Task: estimate the ML-HSE06 result for AlHfTe3 [R-3].
Answer: estimated band gap 0.67 eV

Task: estimate the ML-HSE06 result for Y6AlZnTe6 [Cmcm].
Answer: estimated band gap 0.00 eV

Q: What does ML-HSE06 give for BiIrSe2 [R-3m]?
A: The estimated band gap is 0.00 eV.

Task: estimate the ML-HSE06 result for NaCoSc4S8 [Cmcm].
Answer: estimated band gap 1.59 eV

Task: estimate the ML-HSE06 result for Cs4RbReO6 [C2/m].
Answer: estimated band gap 3.47 eV

Task: estimate the ML-HSE06 result for CaBF4 [P2_1/c].
Answer: estimated band gap 5.99 eV

Q: What does ML-HSE06 give for Gd2ZrTa2PdO12 [P-1]?
A: The estimated band gap is 2.98 eV.

Q: What does ML-HSE06 give for AgMg2SiTe4 [I-42m]?
A: The estimated band gap is 0.32 eV.